{"formula": "trigonal sodium zinc nitride (Na₅Zn₂N₃)", "sg": "P312", "xc": "ML-r²SCAN", "modulus of rigidity [GPa]": 22}
{"formula": "MgAlO(LaO3)", "sg": "Pnma", "xc": "ML-r²SCAN", "modulus of rigidity [GPa]": 72}
{"formula": "hexagonal barium silver gold phosphide (Ba₂AgAuP₂)", "sg": "P-6m2", "xc": "ML-r2SCAN+rVV10", "modulus of rigidity [GPa]": 38}
{"formula": "tetragonal HfCr₂Ga₄ intermetallic", "sg": "I4/mmm", "xc": "ML-r²SCAN", "modulus of rigidity [GPa]": 74}
{"formula": "Mg4ZnFe3Rh4", "sg": "P3m1", "xc": "ML-r²SCAN", "modulus of rigidity [GPa]": 56}
{"formula": "orthorhombic V₂CrSn intermetallic", "sg": "Ama2", "xc": "ML-r²SCAN", "modulus of rigidity [GPa]": 72}
{"formula": "tetragonal Al1 Cu1 Ge2 O12 Sb2", "sg": "P4₂nm", "xc": "ML-r²SCAN", "modulus of rigidity [GPa]": 126}
{"formula": "monoclinic As1 Cd1 O6 Sb1", "sg": "Cm", "xc": "ML-r²SCAN", "modulus of rigidity [GPa]": 60}
{"formula": "tetragonal ZnIn₂Bi intermetallic", "sg": "P4/mmm", "xc": "ML-r2SCAN+rVV10", "modulus of rigidity [GPa]": 7}
{"formula": "CuCrO4", "sg": "P-1", "xc": "ML-r²SCAN", "modulus of rigidity [GPa]": 29}
{"formula": "orthorhombic Gd6 K2 Li1 O13 Sb1", "sg": "P2₁2₁2₁", "xc": "ML-GGA-PBEsol", "modulus of rigidity [GPa]": 44}
{"formula": "Sc4GeSe3", "sg": "Pm-3m", "xc": "ML-r2SCAN+rVV10", "modulus of rigidity [GPa]": 58}